Machine-learning estimates, not calculations

Formula; Method; Remark; Work of separation [J/m2]
TiGa3(112)/Ti(0001) stack; surrogate r²SCAN+rVV10; -; 4.02
Hf2Si(101)/MoP(10-11) stack; surrogate r²SCAN+rVV10; -; 4.09
P63/mmc Zr(0001) on Fd-3m Si(111); surrogate r²SCAN+rVV10; this method failed a lab check: work of separation; 3.59
SrPd5(10-10)/FeBO3(10-11) stack; surrogate r²SCAN+rVV10; this method failed a lab check: work of separation; 2
Mo(110)/Tm2O2S(0001) stack; surrogate r²SCAN+rVV10; this method failed a lab check: work of separation; 2.21
TaN(11-20) (P-6m2)/CuSe2(010) stack; surrogate r²SCAN+rVV10; -; 2.6
Fm-3m Ag(111) on P3121 GeO2(01-11); surrogate r²SCAN+rVV10; this method failed a lab check: work of separation; 1.8
Fd-3m MgAl2O4(100) on Fm-3m CaSe(100); surrogate r²SCAN+rVV10; -; 1.49